According to an ML model of the study of a defect (r2SCAN+rVV10, against HSE06's band edges), interstitial H in InSe (P63/mmc) (remark: further charges may be stable) has a formation energy of the defect with the Fermi level at mid-gap, under growth conditions that favour it of 1.68 eV.
According to ML-r2SCAN+U and HSE06, Fe3OF7 (#9) has a total (electronic + ionic) dielectric constant of 8.9.